Estimates, from a fitted model

Columns: ML-estimated refractive index; ML-estimated band gap [eV]; ML-estimated melting point [K]
CuH₁₂N₂O₂F₄ (P4₂/mnm) is 1.5 3.89 439
K₃LiFeCl₆ is 1.6 3.24 744
Zn1.002Se0.194Te0.776Sb0.028 is 2.7 2.06 1497
LiDy₀.₉₉Ho₀.₀₁F₄ (I4₁/a) is 1.5 10.80 1119
LiBiPHS₅ is 2.6 1.97 801
Na(NH₃)Br is 1.6 5.16 565
LiCu₂ReN₄ is 3.4 1.43 1251
KTaSiO₅ is 1.8 4.56 1729